- Ru₂PtN₂ (I4/mmm): ML-r²SCAN free-carrier plasma frequency 5.9 eV
- K₄SiTe₄ (P4̄3m), (210) face: ML-r²SCAN specific surface energy 0.2 J/m^2
- monolayer MoSe2 on HfN(100): ML-r2SCAN+rVV10 unrelaxed W_sep 1.3 J/m^2
- Ba₃AgSb₂O₉ (P3̄m1): ML-r²SCAN modulus of elasticity in shear 59 GPa
- VPd₃/ZnO(0001) Schottky junction: ML-r2SCAN with HSE06 band edges (remark: this method failed a lab check) Schottky barrier height for electrons -0.6 eV
- AlAs/Al0.9375Ga0.0625P on GaAs(001): ML-HSE06+SOC (remark: this method failed a lab check) VBM of AlAs relative to Al₀.₉₃₇₅Ga₀.₀₆₂₅P 0.3 eV
- Fd3̄m Ge(110) covered by Pbam Y₄C₅(010): ML-r2SCAN+rVV10 with HSE06 band edges (remark: this method failed a lab check) Schottky barrier height for electrons 0.7 eV
- Y₂SiO₅(1̄11)/Cr(110) interface: ML-r2SCAN+rVV10 with HSE06 band edges Schottky barrier height for electrons 2.4 eV
- Cd₃(BO₃)₂ (cadmium orthoborate) (P1̄): ML-r²SCAN predicted energy gap 2.2 eV
- BiNbO₄ (bismuth niobate) (P6₃), Bi_{Nb}, at the chemical potential limit most favorable to the defect: ML-r2SCAN with HSE06 band edges (remark: further charges may be stable) formation energy with the Fermi level at midgap 0.5 eV
- Ga3Al5O12 (Ia-3d), interstitial Cu: an ML model of the study of a defect (r2SCAN, against HSE06's band edges) (remark: further charges may be stable) ΔE_f of the defect at midgap under optimal growth conditions for its formation 3.3 eV
- BiRhSe (P2₁3), N_{Se}: ML-HSE (remark: further charges may be stable) ε(-/0) − E_v 0.6 eV